1. Al3Fe3Co3ReMo5W (R3m): ML-r2SCAN meta-GGA (remark: probably metallic, and in good metals electrons carry most of the heat) minimum lattice thermal conductivity 1.28 W/(m K)